About these data: all values are estimated by a machine-learned model of the named method and are neither calculated nor measured. Some random noise has been added.

For reference, the ML-estimated HSE06 pairwise binding energy for a complex of Ru occupying one Al site and the Si-on-La substitution at nearest-neighbour separation in rhombohedral LaAlO3 (remark: all defects neutral) is 0.4 eV.
Q: What is the ML-estimated HSE06 pair binding energy (energy of the isolated neutral defects minus that of the neutral pair) for the Cu-on-In substitution directly beside the As vacancy in In0.5Ga0.5As, with In and Ga in alternate (001) planes (the real alloy is mostly random)? A: 0.98 eV.
Entry for the Ta5B6/Si(110) heterointerface hosting Nb at an interstitial site (remark: an idealized interface): ML-estimated r2SCAN segregation energy per atom (most stable interface position minus a position inside the semiconductor) = -1.7 eV.
System: the defect in Ge made by adding interstitial B to a vacancy decorated with three Al on adjacent substitutional sites; functional: ML-estimated HSE06; trap binding energy (last interstitial only, all species neutral, positive if trapped): 5.2 eV.
